| formula | space group | method | mean atomic volume [Å³ per atom] |
|---|---|---|---|
| C4H8Ge12Se6 | P4/mmm | ML-r2SCAN+rVV10 | 17.5 |
| Ni2TlO4 | Fd-3m | ML-DFT (r2SCAN) | 11.7 |
| Au2Ir3Ga4Al3 | Pm | ML-DFT (r2SCAN) | 15.8 |
| AgCr2 | Fmmm | ML-DFT (r2SCAN) | 15.3 |
| RhFeY2Si4 | Amm2 | ML-DFT (r2SCAN) | 17.1 |
| Au4YCa3O8 | I4/mmm | ML-DFT (r2SCAN) | 14.4 |
| Yb3CsO2F9 | R3 | ML-DFT (r2SCAN) | 14.5 |
| TlCuSr2O4 | P4/mmm | ML-DFT (r2SCAN) | 16.0 |